Learned estimates of DFT results for known or invented materials.

[ML-DFT (r2SCAN)] Al4Pd8Ca in I4/mmm, no. 139: elastic stiffness constant C13 = 105 GPa
[ML-DFT (r2SCAN)] Th3IrB7 in Cmcm: elastic stiffness constant C13 = 110 GPa
[ML-DFT (r2SCAN)] Mg4ZrTi3Ge4O20 in P-1: elastic stiffness constant C13 = 88 GPa
[ML-DFT (r2SCAN)] GaMoHf2 in P4/mmm, no. 123: elastic stiffness constant C13 = 99 GPa